Formula; Space group; Case; Method; Remark; Result
LaY4As5; P2_1/m; -; ML-hybrid DFT (HSE06); -; predicted electronic band gap 0.0 eV
Ba(OH)Br; Pnma; N_O; ML-r2SCAN with HSE06 band edges; further charges may be stable; ε(0/−1) − Ev 3.3 eV
Li4Ca2MgSi2N6; C2/m; Zr_Mg; ML-hybrid DFT (HSE06); further charges may be stable; ε(+1/0) − Ev 3.6 eV
I-42d CuInS2(101) on I41/amd ThCl4(001); -; -; ML-r2SCAN+rVV10 with HSE06 band edges; -; valence band step from the substrate to the film 2.6 eV
B6P5 (11-20); P6_3/mcm; -; ML-DFT (r2SCAN); -; surface energy 1.7 J/m^2
BaSi/diamond(110) contact; -; -; ML-DFT (r2SCAN); -; interfacial energy 4.0 J/m^2
Si0.3125Ge0.59375Sn0.09375/Si on GaP(001); -; -; ML-HSE06 + spin-orbit coupling; this method failed a lab check; valence band step from the second layer to the first layer 1.0 eV
Bi6SnO12; R-3; -; ML-DFT (r2SCAN); -; plasma energy ħω_p 1.2 eV